Estimates, from a fitted model

ML-estimated band gap [electron volts]
CeN2C is 2.7
Ba2CaSO6 is 5.2
PbGa0.52Nb0.48O3 is 3.2
KAlSe2 is 3.5
Ga0.05Ru0.95B3Ge3 is 1.2
K10Zn4Ge4Te17 is 1.2
Ti2CaO5 is 3.3
Cs2NaCu0.57V0.43Cl6 (space group Fm-3m, no. 225) is 2.0